Estimates, from a fitted model

Columns: ML-estimated band gap [eV]; ML-estimated formation energy [eV/atom]; ML-estimated low-frequency dielectric constant; ML-estimated Debye temperature Θ_D [K]
Sr3La3(Cu3O7)2 = 1.6, -2.2, 19.4, 417
Li2MgSnS4 = 3.2, -1.2, 7.1, 316
CaAl2S3.6O0.4 = 4.6, -1.8, 9.7, 376
Na3MgAg2BiCl10 = 3.0, -1.5, 10.3, 185
AgHoMo2O8 = 3.0, -2.2, 12.5, 303
AlSe2 = 2.1, -0.9, 9.1, 206
KSb5O8 = 3.1, -1.6, 12.2, 235
Ca3CuIrO5.88S0.12 = 1.0, -2.2, 12.8, 377
Sr5Ga4SO14 = 4.9, -2.7, 10.5, 389
K2Al2GeSe6 = 2.5, -1.1, 8.5, 185
Na6HgCl8 = 4.7, -1.8, 6.3, 222
KAu(BrO3)4 = 2.8, -0.21, 7.3, 205
Hg3Te2F2 = 2.2, -0.8, 21.5, 126
P0.06Se0.94S = 2.2, 0.00, 7.9, 150
Co3(AsO4)2 (P2_1/c, No. 14) = 3.4, -1.5, 8.1, 401
Ru0.4Rh0.6S1.9 = 0.70, -0.56, 17.3, 373
BiSbCeO4Cl = 1.9, -2.3, 25.3, 296
Ca2LaNbO6 = 4.1, -3.4, 30.5, 460
Y2Ti2Se2O5 = 1.2, -3.1, 30.3, 385
RbYMo2O8 = 3.8, -2.5, 9.4, 288
KSn0.19Ge0.81Br3 (R3m, No. 160) = 2.5, -1.2, 14.9, 143
CsK4Cu6P2Se14 = 1.5, -0.60, 9.7, 185
CsCu0.15Hg1.85F5 = 3.3, -2.0, 8.7, 157
MnAl2BaS5 = 3.2, -1.6, 10.6, 284